tetragonal RuSmSbO (P4/nmm); ML-r²SCAN; Debye temperature of the mean phonon frequency: 397 K
rhombohedral Zn2As2S6 (R-3); ML-r2SCAN+rVV10; Debye temperature of the mean phonon frequency: 405 K
triclinic SnGa2Ge3P2O8 (P1); ML-r²SCAN; Debye temperature of the mean phonon frequency: 715 K
tetragonal Cu2CaF8 (I-4); ML-r²SCAN; Debye temperature of the mean phonon frequency: 571 K
NaSr3LaBi2Se8 (Pmm2); ML-r²SCAN; Debye temperature of the mean phonon frequency: 216 K
Mg3Ga2Se6 (R3); ML-r2SCAN+rVV10; Debye temperature of the mean phonon frequency: 339 K
Nd2Hf2O5S2 (P-1); ML-r²SCAN; Debye temperature of the mean phonon frequency: 565 K
orthorhombic Cs2MoS4 (cesium tetrathiomolybdate) (Pnma); ML-r2SCAN+rVV10; Debye temperature of the mean phonon frequency: 327 K